Predictions of a model fitted to DFT for possibly hypothetical materials (not calculations)

crystal & space group & case & functional & remark & result \\
\hline
ZnSiMo₆ (100) & Pm-3n & - & ML-RPBE & - & E_ads(O) from RPBE -1.36 eV \\
Au-Cr compound Au₃Cr₄ & Immm & (010) surface & ML-r2SCAN & - & work function φ 4.56 eV \\
GaAlN2 & Cmmm & interstitial Al & ML-DD-RSH-CAM & further charges may be stable & ε(+/0) − E_v 4.55 eV \\
Bi3GaO6 & P21/c & - & ML-HSE06 & - & predicted electronic band gap 3.26 eV \\
BaSrCaWO6 & P-1 & - & ML-HSE06 & - & ΔH_f -2.83 eV/atom \\
monolayer MoTe₂ on a TiSe₂ electrode & - & - & ML-r²SCAN+rVV10 with HSE06 band edges & this method failed a lab check & n-SBH 1.38 eV \\
Ca3AlP3 & Pnma & (100) surface & an ML model of the study of adsorption in HSE06+D4 (starting from r²SCAN's structures) & - & oxygen adsorption energy E_ads at the HSE06-D4 level 0.04 eV \\
glassy Al₀.₇₁Si₀.₂₉O₁.₆₄₅ & - & - & ML-r²SCAN with HSE06's shift & a learned potential made the glass; this method failed a lab check & predicted optical band gap E_g from the Tauc plot 5.93 eV \\